Estimates from a network trained on simulations (not calculations)

With ML-r2SCAN, we obtain for Ge₁₀N₁₄Sr(112̄0) surface (P3m1) a valence band maximum below the vacuum level of 5.41 eV.